A fitted model's guesses for real and hypothetical materials.

ML-r²SCAN+rVV10 run on P (Cmce), dilute Sb solute finished: heat of solution from its element = 0.89 eV
ML-r²SCAN run on AuPtTeO6 (C2/c) finished: mean electron effective mass = 1.77 electron masses